crystal, space group, method, estimated band gap E_g [eV]
BaTaNbO6, P-31c, ML-DFT-HSE06, 5.2
Be2ZnSe3, Cc, ML-DFT-HSE06, 3.6
MgMn2Se3, C2/m, ML-DFT-HSE06, 2.4
ThKCsBr6, #163, ML-DFT-HSE06, 5.7
NaBr, #62, ML-HSE06+D3, 5.3
NaGeP, #8, ML-DFT-HSE06, 1.3
InScNaKO4, #160, ML-DFT-HSE06, 4.4
MoSc2O6, #150, ML-DD-r2SCANH with spin-orbit coupling, 4.2